Surrogate-model predictions

ML-predicted HSE06 gives the first-neighbour pair formed by a single Hf vacancy and W on the Hf sublattice in HfO2 (Pca21) a pair binding energy (W_Hf(0) + v_Hf(-4) → W_Hf–v_Hf(-4)) of 0.19 eV.